Properties predicted by machine learning for known or invented materials (not first-principles results):

We ran ML-HSE06 on HgNpV2O8 in C2/m and found that its estimated band gap is 3.1 eV.

We ran an ML model of a learned potential on SiAlYON glass (26.3 at.% Si, 6.7 at.% Al, 2.5 at.% Y, 60.6 at.% O and 3.9 at.% N) and found that its density is 2.5 g/cm³.